Machine-learning estimates, not calculations

hexagonal Pt$_{2}$Si$_{3}$(0001)/cubic La(111) | ML-estimated r²SCAN+rVV10 | W$_{sep}$: 3.61 J m-2
Fm-3m LaSb(100) on Im-3m Fe(100) | ML-estimated r²SCAN+rVV10 | W$_{sep}$: 1.85 J m-2
Im-3m Cr(110) on P6/mmm LaGa2(10-12) | ML-estimated r²SCAN+rVV10 | W$_{sep}$: 2.73 J m-2
trigonal Ti$_{3}$O(10$\bar{1}$1)/fcc Co(111) | ML-estimated r²SCAN+rVV10 | W$_{sep}$: 4.09 J m-2
Pm-3n Nb3Sn(100) on I4/mmm Ba2ZrO4(001) | ML-estimated r²SCAN+rVV10 (remark: this method failed a lab check: work of separation) | W$_{sep}$: 1.4 J m-2
orthorhombic perovskite-type NaTaO$_{3}$(010)–Ni(001) interface | ML-estimated r²SCAN+rVV10 (remark: this method failed a lab check: a work of adhesion's change between two substrates) | W$_{sep}$: 0.82 J m-2
Pm-3m LaPb3(111) on F-43m BAs(111)B | ML-estimated r²SCAN+rVV10 (remark: this method failed a lab check: work of separation) | W$_{sep}$: 1.7 J m-2
CuAl2-type W$_{2}$B(101)–Ag(001) interface | ML-estimated r²SCAN+rVV10 (remark: this method has passed no lab check, and failed one on pairs that react) | W$_{sep}$: 2.98 J m-2
bcc Na(110)/hexagonal AuSn(10$\bar{1}$0) | ML-estimated r²SCAN+rVV10 | W$_{sep}$: 1.37 J m-2
cubic NaF(100)/tetragonal SnO$_{2}$(100) | ML-estimated r²SCAN+rVV10 | W$_{sep}$: 0.67 J m-2
bcc Li(110)/tetragonal Nb$_{3}$Si(110) | ML-estimated r²SCAN+rVV10 | W$_{sep}$: 1.93 J m-2
hexagonal LaZn$_{5}$(10$\bar{1}$0)/orthorhombic Ba$_{2}$ZnSb$_{2}$(110) | ML-estimated r²SCAN+rVV10 (remark: this method failed a lab check: work of separation) | W$_{sep}$: 0.99 J m-2
P63/mmc TiSe(10-10) on P42/mnm MgSb2O6(100) | ML-estimated r²SCAN+rVV10 (remark: this method failed a lab check: work of separation) | W$_{sep}$: 2.15 J m-2
sinoite-type Si$_{2}$N$_{2}$O(010)–AgMg(110) interface | ML-estimated r²SCAN+rVV10 (remark: this method failed its lab check) | W$_{sep}$: 1.65 J m-2
trigonal MgI$_{2}$(0001)/cubic PbSe(111) | ML-estimated r²SCAN+rVV10 | W$_{sep}$: 0.2 J m-2
tetragonal MnPd(110)/hexagonal Ru(0001) | ML-estimated r²SCAN+rVV10 | W$_{sep}$: 4.01 J m-2
niobium monoxide-type NbO(110)–Ni(111) interface | ML-estimated r²SCAN+rVV10 (remark: this method has passed no lab check, and failed one on pairs that react) | W$_{sep}$: 3.33 J m-2
Fm-3m ZrC(100) on Fd-3m MgCu2(110) | ML-estimated r²SCAN+rVV10 | W$_{sep}$: 2.68 J m-2
cubic PbS(110)/defect chalcopyrite ZnIn$_{2}$Te$_{4}$(001) | ML-estimated r²SCAN+rVV10 | W$_{sep}$: 0.62 J m-2
body-centered tetragonal In(101)/half-Heusler YNiSb(110) | ML-estimated r²SCAN+rVV10 (remark: this method failed a lab check: work of separation) | W$_{sep}$: 1.5 J m-2
Im-3m Li(100) on Fd-3m HfMo2(100) | ML-estimated r²SCAN+rVV10 | W$_{sep}$: 2.3 J m-2
C15 YNi$_{2}$(111)/hexagonal Dy(0001) | ML-estimated r²SCAN+rVV10 | W$_{sep}$: 2.8 J m-2
cubic TmAu(111)/cubic Ir(111) | ML-estimated r²SCAN+rVV10 | W$_{sep}$: 3.85 J m-2
hexagonal K$_{3}$P(0001)/cubic Ca$_{3}$SnO(110) | ML-estimated r²SCAN+rVV10 | W$_{sep}$: 0.67 J m-2